crystal & symmetry & system & functional & formation energy [eV] \\
\hline
BaCaGa$_4$O$_8$ & Imm2, #44 & neutral $\mathrm{V_{Ga}}$ defect, Ga-rich & ML-r2SCAN & 8.84 \\
Sc$_2$SnO$_4$ & P2$_1$/c, #14 & neutral $\mathrm{V_{Sc}}$ defect, Sc-rich & ML-r2SCAN & 8.65 \\
La$_2$YCBi & P4/mmm, #123 & neutral $\mathrm{V_{Y}}$ defect, Y-rich & ML-r2SCAN & 1.23 \\
Sr2Re3AgN4 & R3 & V_{N}^0 center, under nitrogen-rich conditions & ML-r2SCAN & 2.02 \\
SiSn$_3$O$_8$ & Immm, #71 & neutral $\mathrm{V_{Si}}$ defect, Si-rich & ML-r2SCAN & 13.95 \\
CuB2S4O16 & P-1 & neutral S vacancy, S-rich & ML-r2SCAN & 7.68 \\
BaW$_4$Al$_2$B$_4$ & P6$_3$/mmc, #194 & neutral $\mathrm{V_{Ba}}$ defect, Ba-rich & ML-r2SCAN & 1.64 \\
GaP$_3$N$_6$ & P1, #1 & neutral $\mathrm{V_{N}}$ defect, N-rich & ML-r2SCAN & 2.95 \\
AgB$_3$Sb$_2$Se$_2$ & P-4m2, #115 & neutral $\mathrm{V_{Ag}}$ defect, Ag-rich & ML-r2SCAN+rVV10 & -0.15 \\
Ta$_2$VCr$_2$RuPb$_2$O$_{12}$ & P4/mmm, #123 & neutral $\mathrm{v_{O}}$ defect, O-rich & ML-r2SCAN & 4.55 \\
SrZrSi2O7 & C2 & neutral O vacancy, O-rich & ML-r2SCAN & 6.03 \\
Sc$_2$SnTe & I4$_1$/amd, #141 & neutral $\mathrm{V_{Sc}}$ defect, Sc-rich & ML-r2SCAN+rVV10 & 3.06 \\
Cs$_2$Mn$_2$GaNiO$_7$ & P-3m1, #164 & neutral $\mathrm{V_{O}}$ defect, O-rich & ML-r2SCAN & 3.46 \\
BaAg$_2$SnSe$_4$ & Ama2, #40 & neutral $\mathrm{V_{Ag}}$ defect, Ag-rich & ML-r2SCAN & 0.52 \\
Li$_9$W$_5$Si$_2$O$_{16}$ & P-1, #2 & neutral $\mathrm{V_{O}}$ defect, O-rich & ML-r2SCAN+U & 5.26 \\
zinc aluminate & Pcc2, #27 & neutral $\mathrm{V_{Al}}$ defect, Al-rich & ML-r2SCAN & 12.21 \\
PbAsO$_3$ & P4mm, #99 & neutral $\mathrm{V_{As}}$ defect, As-rich & ML-r2SCAN+U & 4.06 \\
La$_2$Cu$_4$GaAl & P-3m1, #164 & neutral $\mathrm{V_{Ga}}$ defect, Ga-rich & ML-r2SCAN & 2.08 \\
Ba7Cd4As4Te5 & R-3m & neutral Te vacancy, Te-rich & ML-r2SCAN+rVV10 & 4.30 \\
Mg$_6$PtAl$_3$ & P2$_1$/m, #11 & neutral $\mathrm{V_{Mg}}$ defect, Mg-rich & ML-r2SCAN & 0.44 \\
Sr$_2$AgGe$_2$As$_{19}$ & Fmmm, #69 & neutral $\mathrm{V_{Ge}}$ defect, Ge-rich & ML-r2SCAN+rVV10 & 1.03 \\
Na2ZnGeSe4 & I-42m & neutral Se vacancy, Se-rich & ML-r2SCAN & 1.72 \\
MgPd$_2$Cu & I4/mmm, #139 & neutral $\mathrm{V_{Pd}}$ defect, Pd-rich & ML-r2SCAN & 1.58 \\
Al2Te3Se2 & R-3m & neutral Se vacancy, Se-rich & ML-r2SCAN+rVV10 & 2.22 \\
Pb$_4$Ga$_2$Ge$_7$ & R-3m, #166 & neutral $\mathrm{V_{Ge}}$ defect, Ge-rich & ML-r2SCAN+rVV10 & 1.13 \\
MgAl & P63/mmc & neutral Al vacancy, Al-rich & ML-r2SCAN & 0.80 \\
BiGaO3 & R3c & neutral O vacancy, O-rich & ML-r2SCAN+rVV10 & 4.53 \\
BaBi(WI4)2 & C2/m & neutral Ba vacancy, Ba-rich & ML-r2SCAN & 5.48 \\
SnTcO$_4$ & Pnna, #52 & neutral $\mathrm{V_{O}}$ defect, O-rich & ML-r2SCAN & 3.91 \\
Li3Be2Tl3Cd5Se9S4 & P21/c & neutral Se vacancy, Se-rich & ML-r2SCAN & 1.22 \\
Ni8Pt3Zn & P4/mmm & neutral Ni vacancy, Ni-rich & ML-r2SCAN & 1.08 \\
BaZrN$_2$ & P4/nmm, #129 & neutral $\mathrm{V_{N}}$ defect, N-rich & ML-r2SCAN & 3.34 \\